Q: What does ML-r2SCAN+rVV10 with HSE06 band edges give for TiN (100) on top of Na2Se (111) (remark: this method failed a lab check)?
A: The Φ_Bn is 0.6 eV.

Q: What does ML-HSE06 hybrid DFT give for AgIn2LiS6Sr2 [P21/m, monoclinic]?
A: The estimated electronic band gap is 2.1 eV.

Q: What does ML-r2SCAN+rVV10 give for a-B9C76N15 (3.281 g/cm3) (remark: a learned potential made the glass)?
A: The E_form is 0.4 eV atom⁻¹.

Q: What does ML-r2SCAN+rVV10 give for Os(0001) on ZrO2(100) (polar orthorhombic hafnia structure) (remark: this method failed a lab check)?
A: The ideal work of separation (W_sep) is 1.8 J/m2.

Q: What does ML-r2SCAN+rVV10 with HSE06 band edges give for Fm-3m BaS(100) on Pna21 ZnCl2(010)?
A: The valence-band edge of BaS above that of ZnCl2 is 1.9 eV.

Q: What does ML-r2SCAN+rVV10 give for ClCrLaO5SrY [P4/nmm, tetragonal]?
A: The bulk modulus B is 112 GPa.

Task: estimate the ML-r2SCAN+rVV10 result for the AsCsZn (11-20) surface [P63/mmc, hexagonal].
Answer: valence band maximum below the vacuum level 3.3 eV

Q: What does ML-r2SCAN+rVV10 with HSE06 band edges give for LaCu2 (0001) on top of AlN (11-20) (remark: this method failed a lab check)?
A: The Φ_Bn is 2.8 eV.